Machine-learning estimates, not calculations

estimated HSE06 predicts that interstitial N next to interstitial N in monoclinic HfO2 has a fixed-charge binding energy for N_i(0) + N_i(0) → N_i–N_i(0) of 1.87 eV.
surrogate HSE06 predicts that a complex of a C_O substitution and Te in place of one O atom in rutile SnO2 (P42/mnm) has a binding energy (positive if they attract) (C_O(0) + Te_O(0) → C_O–Te_O(0)) of 1.58 eV.
ML-HSE06 gives Ag at a site normally held by B paired with the O-on-N substitution at nearest-neighbour distance in bulk hexagonal BN a binding energy (positive if they attract) (Ag_B(0) + O_N(+1) → Ag_B–O_N(+1)) of 2.24 eV.
ML-estimated HSE06 predicts that the 0 state of Ca_B bound to a nearest-neighbour B vacancy in BAs (zinc-blende) has a diffusion barrier of 3.95 eV.
ML-estimated HSE06 predicts that C-site Mo with an adjacent C vacancy carrying total charge 0 in SiC (3C) has a migration barrier of 5.4 eV.
ML-predicted HSE06 gives a complex of substitutional Ti on the Al sublattice and an extra, interstitial Cu atom in α-Al2O3 a binding energy (positive if they attract) (between neutral defects) of 2.78 eV.
estimated HSE06 predicts that mobile interstitial Pd with charge +2 in SiO2 (α-quartz) has a migration energy of 0.5 eV.
ML-predicted HSE06 predicts that the nearest-neighbour pair of interstitial Mn and interstitial C in silicon has a defect-pair binding energy for C_i(-1) + Mn_i(0) → C_i–Mn_i(-1) of 2.23 eV.
ML-HSE06 predicts that a beryllium atom occupying a cerium site paired with a sodium atom occupying a cerium site in fluorite CeO2 (remark: shallow levels aren't counted) has a transition level above valence band (0/-1) of 0.96 eV.
ML-predicted HSE06 predicts that a Zr atom occupying a Mo site paired with interstitial H in bulk 2H-MoS2 has a binding energy of the pair in charge state -1 of 1.09 eV.
ML-HSE06 gives a complex of copper replacing zinc and an interstitial vanadium atom in ZnO a complex binding energy (energy cost of separating the pair) for neutral pair from neutral constituents of 1.08 eV.
ML-predicted HSE06 gives the -2 state of vacancy-assisted C on O sites (with V_O) in Sc2O3 (Ia-3) (bixbyite) a migration enthalpy of 2.98 eV.
ML-estimated HSE06 gives Ca on Si's site next to Se on N's site in β-Si3N4 a complex binding energy with E_F at the conduction band's bottom of -0.4 eV.
estimated HSE06 gives Cl on N's site next to Si on N's site in wurtzite GaN (remark: shallow levels aren't counted) a +2/+1 level, VBM-referenced of 0.71 eV.
surrogate HSE06 predicts that the La_Be-Si_Be complex in wurtzite BeO (remark: shallow levels aren't counted) has a -1/-3 level below the conduction band minimum of 1.08 eV.
ML-HSE06 gives the Mo_Sr substitutional defect with a single Mo atom replacing Ti as its nearest neighbour in antiferrodistortive SrTiO3 a charge-neutral pair binding energy of 0.42 eV.
ML-HSE06 gives the Ag_Al-Ca_Al pair in wurtzite AlN (P63mc) a complex binding energy for total charge 0 of 0.48 eV.
surrogate HSE06 predicts that Si(i) [+2] in TiO2 (P42/mnm) (rutile) has a migration barrier of 1.14 eV.
ML-predicted HSE06 predicts that the Na interstitial paired with a single H interstitial at nearest-neighbour distance in In0.5Ga0.5As, with In and Ga in alternate (001) planes (the real alloy is mostly random) has a pair binding energy for a Fermi level at the conduction band's bottom of 0.02 eV.
estimated r2SCAN gives Au interstitial with charge +3 in LiTaO3 (rhombohedral) a migration barrier of 2.01 eV.
ML-predicted HSE06 predicts that Zn on Ga's site next to interstitial Mn in β-Ga2O3 has a binding energy with pair and constituents neutral of 3.34 eV.
surrogate HSE06 predicts that C on O's site next to Hf on La's site in hexagonal La2O3 (remark: shallow levels aren't counted) has an energy of the +7/+5 transition above the valence band top of 2.31 eV.
surrogate r2SCAN gives niobium migration by the vacancy mechanism in InP (F-43m) (zinc-blende, on In's site, paired with a vacancy of In, charge -2) a migration barrier of 1.86 eV.
surrogate HSE06 predicts that a complex of W at a site normally held by Zn and N substituting for Se at nearest-neighbour separation in sphalerite ZnSe has a binding energy of the complex formed via N_Se(-1) + W_Zn(+1) → N_Se–W_Zn(0) of 0.89 eV.
surrogate HSE06 predicts that C on F's site next to Li on Ca's site in fluorite CaF2 has a binding energy of the complex formed via C_F(+2) + Li_Ca(-1) → C_F–Li_Ca(+1) of 2.28 eV.
estimated HSE06 predicts that the Cl_P-Ta_Ga pair in zinc-blende GaP has a neutral binding energy of 0.9 eV.
ML-r2SCAN gives I in interstitial configuration [-1] in hafnon, HfSiO4 a kinetic barrier to long-range diffusion of 0.35 eV.
estimated HSE06 gives a complex of the C-on-O substitution and I occupying one O site at nearest-neighbour separation in bixbyite In2O3 (remark: shallow levels aren't counted) a +7/+5 thermodynamic level (from VBM) of 1.01 eV.
estimated HSE06 gives Ta in interstitial configuration in charge state +5 in AlAs (F-43m) (zinc-blende) a rate-limiting migration barrier of 2.36 eV.
ML-HSE06 gives an Au atom occupying a C site beside As in place of one C atom in C (Fd-3m) a binding energy of the pair in charge state 0 of 2.85 eV.
ML-predicted r2SCAN predicts that interstitial Co in charge state +3 in InGaZnO4 (ordered crystalline) has a kinetic barrier to long-range diffusion of 1.16 eV.
surrogate HSE06 predicts that B on La's site next to interstitial N in rhombohedral LaAlO3 (R-3c) (remark: shallow levels aren't counted) has a -2/-3 level relative to the VBM of 4.58 eV.